README: all listed values are machine-learned estimates of what the stated method would give and should not be cited as calculations or measurements. Some random noise has been added.

With exchange and correlation described by ML-estimated r2SCAN, the relaxed separation work for NiAl(110) in contact with C49-type HfSi2(101) across an interface containing 4.7 atoms/nm² of Cl (remark: not checked against measurements) is 0.1 J/m2.
We consider Pt(001) bonded to thortveitite-type Y2Si2O7(110) with an amount of Ti equivalent to 0.30 ML in between (remark: not checked against measurements), for which the ML-estimated r2SCAN relaxed work of separation (cost per unit area of detaching the film, with the impurity on the more favourable face) is about 1.6 J/m2.
The predicted separation energy per unit area (after relaxation, impurity kept on the side that minimizes the energy) for Pd(111) on corundum-type In2O3(11-20) with Ti impurities at 1.3e15 cm⁻² between them (remark: not checked against measurements), using ML-estimated r2SCAN, is 3.70 J/m².
The entry for a layer of Ru(0001) on a substrate of CrB-type TaB(111) with Cl at an areal density of 9.8 nm^-2 sandwiched between them (remark: this method has passed no lab check, and failed one on pairs that react) records the ML-estimated r2SCAN+rVV10 relaxed adhesion energy (work per area to split the interface, minimized over which surface keeps the impurity) as about 0.8 J/m².
Note on Ti(0001) deposited over 7.0 atoms/nm² of F on SnO2(110) (rutile structure) (remark: not checked against measurements): interfacial work of separation with ML-estimated r2SCAN is 4.60 J/m2.
For the relaxed separation work of a layer of Sn(100) on a substrate of TaN(10-10) (tungsten carbide structure) with C impurities at 1.3e15 cm⁻² sandwiched between them (remark: this method has passed no lab check, and failed one on pairs that react), ML-estimated r2SCAN+rVV10 yields about 0.9 J/m2.
